Estimated by a model fitted to DFT

Crystal & Space group & System & Theory & Migration barrier [eV] \\
\hline
wurtzite GaN & P6$_3$mc & phosphorus diffusing interstitially, 1+ charge state & estimated r²SCAN & 1.2 \\
bulk 2H-MoS$_2$ & P6$_3$/mmc & chlorine diffusing interstitially, 1- charge state & surrogate r²SCAN & 1.01 \\
rutile GeO$_2$ & P4$_2$/mnm & germanium-vacancy-assisted migration of germanium-site gallium, 5- charge state & surrogate r²SCAN & 2.31 \\
SiC & P63mc & Co migration by the interstitial mechanism, 4H, charge 0 & ML-predicted r²SCAN & 1.58 \\
GaSb & F-43m & Mn migration by the vacancy mechanism, zinc-blende, on Ga's site, paired with a vacancy of Ga, charge +2 & ML-predicted r²SCAN & 1.59 \\
InGaAs2 & P-4m2 & Co migration by the interstitial mechanism, ordered zinc-blende, charge +3 & ML-predicted r²SCAN & 0.81 \\
diamond-cubic Ge & Fd-3m & hafnium diffusing interstitially, 2+ charge state & ML-predicted HSE06 & 1.53 \\
rhombohedral LiTaO$_3$ & R3c & platinum diffusing interstitially, 2+ charge state & ML-predicted r²SCAN & 2.16 \\